All values below are estimates from a machine-learned model of what the named method would give, not calculations or measurements. Some random noise has been added.

ML-HSE06 neutral complex binding energy for SiGe containing the V_Si defect and Pt at a site normally held by Si as nearest neighbours: 1.89 eV.
We consider an interstitial N atom bound to a single Sn3V defect in Si (Fd-3m), for which the ML-HSE06 trapping energy (energy released when the neutral cluster binds one more neutral interstitial) is 3.3 eV.
With exchange and correlation described by ML-HSE06, the vacancy-dopant cluster binding energy (amount by which the neutral cluster lies below all its isolated neutral parts) for a cluster of two Ga and two N substituted next to a vacancy in silicon is about 7.1 eV.
Turning to P on the Ge sublattice and Be on the Si sublattice on neighbouring sites in SiGe, the ML-HSE06 complex binding energy (sum of the two neutral formation energies minus that of the neutral pair) amounts to 1.47 eV.
Our ML-HSE06 estimate of the binding energy (separated minus paired, all defects neutral) for a single Na atom replacing Ge and Sr on a host lattice site on neighbouring sites in germanium is 2.9 eV.
Note that the ML-HSE06 neutral-state binding energy for the nearest-neighbour pair of Cd on the Ge sublattice and one Au atom in place of a host Ge atom in SiGe is about 0.7 eV.
Q: What is the ML-HSE06 binding energy (drop in energy from two distant neutral defects to one neutral pair) for one Se atom in place of a host Si atom next to interstitial Hf in SiGe (F-43m)? A: about 1.7 eV.
The ML-HSE06 number for the pair binding strength (energy by which the neutral pair lies below its separate neutral constituents) of substitutional Re with Y on the Ge sublattice as its nearest neighbour in Ge (Fd-3m) is 1.6 eV.
Our ML-HSE06 estimate of the full dissociation energy (cost of separating the cluster into a vacancy and individual dopants, all neutral) for the Bi3TeV complex in Si (Fd-3m) is 8.0 eV.
